Learned estimates of DFT results for materials that may not exist (not calculations)

With an ML model of a dielectric-dependent hybrid + spin-orbit coupling, we obtain for the Bi0.5La0.5GaO3/SrZrO3 heterojunction grown on KTa0.75Nb0.25O3(001) (remark: this method failed a lab check) a hole barrier from the first layer into the second of 1.07 eV.

With ML-r²SCAN, we obtain for the Mg3La/Si(100) interface an interface energy of 0.00 J/m².

With ML-r2SCAN+rVV10, we obtain for a neutral vacant La site in BaLa4S5 (space group C2/m, no. 12) (La-rich growth conditions) a formation energy of 2.25 eV.

Calculations on a Sn substitutional on Bi in Bi2Mg4O9 (space group P-3c1, no. 165) with ML-HSE06 (remark: further charges may be stable) yield a transition level above valence band (0/-1) of 0.89 eV.

Calculations on F-43m BeTe(100) on I-42m Cu2CdGeSe4(001) with ML-r2SCAN+rVV10 with HSE06 band edges yield a valence offset (film less substrate) of 0.76 eV.

Calculations on BaEuN4Si2 (space group Pmm2, no. 25) with ML-r²SCAN yield a hole mass of 23.7 m_e.

With ML-r2SCAN and r2SCAN+rVV10, we obtain for MnPb31Se32 (space group Pm-3m, no. 221) a static dielectric constant of 133.

With ML-r2SCAN+rVV10, we obtain for a neutral S vacancy in Ag2HgSiSeS3 (space group Cm) (S-rich) a formation energy of 1.77 eV.

Calculations on AlNNiSr2 (space group P4/mmm, no. 123) with ML-r²SCAN yield a plasma frequency of 3.81 eV.

With ML-PBEsol, we obtain for BiFe5Pt2 (space group I4/mcm, no. 140) a phonon-limited resistivity at 300 K of 26.3 μΩ cm.

With an ML model of a dielectric-dependent hybrid + spin-orbit coupling, we obtain for the β-Ga1.75Al0.25O3/β-Ga2O3 heterojunction grown on β-Al2O3(010) (remark: this method failed a lab check) an electron barrier from the first layer into the second of -0.29 eV.

Calculations on Sr6MgHf(BO3)6 (space group R-3) with ML-r²SCAN yield an electronic permittivity of 3.05.

Calculations on B2NbSiTa4 (space group I4/mcm, no. 140) with ML-r²SCAN yield a shear modulus of 171 GPa.

With ML-r2SCAN+rVV10, we obtain for V(110) in contact with MoN(0001) (remark: this method failed a lab check) a work of separation of 5.82 J/m².

With ML-r2SCAN+rVV10, we obtain for Pb(111) in contact with Hf-terminated SrHfO3(101) (remark: this method failed a lab check) a work of separation of 0.61 J/m².

Calculations on a (001)-oriented AgAl6Ni surface (space group I4/mmm, no. 139) with ML-r²SCAN yield a surface energy of 1.01 J/m2.